A fitted model's guesses for materials that may not exist (not calculations)

We ran ML-RPBE on Co2MnP3(010) surface [Imm2] and found that its nitrogen adsorption energy calculated with the RPBE functional is 0.8 eV.

We ran ML-DFT-r2SCAN on Se3Pd on amorphous Al2O3 (remark: a learned potential made the glass; this method failed a lab check) and found that its effective work function is 4.7 eV.

When largely disordered CuTi on amorphous HfO2 is calculated with ML-DFT-r2SCAN (remark: a learned potential made the glass), the work of separation with slabs frozen at the interface geometry is 3.7 J m⁻².

When Ag2F(10-13) surface [P63/mmc] is calculated with ML-DFT-r2SCAN, the surface energy σ is 0.7 J m⁻².

We ran ML-DFT-HSE06 on ZnAl4As4Se [R3m] and found that its optical permittivity ε_opt is 7.8.

When amorphous Si0.63Ca0.37O0.652N0.652 is calculated with ML-r2SCAN+rVV10 (remark: a learned potential made the glass), the modulus of elasticity in tension is 116 GPa.

We ran an ML model of a dielectric-dependent hybrid + SOC on the interface of β-Al1.5Ga0.5O3 with β-Al1.25In0.25Ga0.5O3 grown on β-AlGaO3(010) (remark: this method failed a lab check) and found that its conduction band step from β-Al1.5Ga0.5O3 to β-Al1.25In0.25Ga0.5O3 is -0.8 eV.

We ran ML-r2SCAN with hybrid band edges on the a-Hf0.8Sr0.2O1.1N0.47/Ge interface (remark: a learned potential made the glass; this method failed a lab check) and found that its ΔEc (Hf0.8Sr0.2O1.1N0.47 minus Ge) is 2.2 eV.

We ran ML-DFT-r2SCAN on VCr3Rh12 [P4/mmm] and found that its predicted band-gap energy is 0.0 eV.

When Y5O4(SeO3)2Br3 [C2/m] is calculated with ML-DFT-r2SCAN, the predicted band-gap energy is 4.2 eV.

We ran ML-r2SCAN+rVV10 on a HfN (100) contact to single-layer GeSe and found that its unrelaxed interfacial cleavage energy is 1.7 J m⁻².

When CsIn(TeO3)BrF [P21/c] (temperature: 300) is calculated with ML-DFT-r2SCAN, the Tr(κL)/3 of the isotopically pure material at 300 K (BTE, r2SCAN functional) is 0.6 W/(m K).